compound	symmetry	method	result
Ca3Th3V8Cu2C6	Cm	ML-DFT (r2SCAN)	mean sound speed 3.1 km/s
In3PtSi3	Pnma	ML-DFT (r2SCAN)	elastic constant (C66) 32 GPa